{"formula": "Ni2Al3", "sg": "I4/mmm", "xc": "ML-r2SCAN, quasi-harmonic to first order", "mean linear thermal expansion at 300 K by r2SCAN [10⁻⁶/K]": 11.8}
{"formula": "Cu6Y6Ca2Se2O21", "sg": "P42/m", "xc": "ML-r2SCAN meta-GGA", "estimated band gap [eV]": 0.65}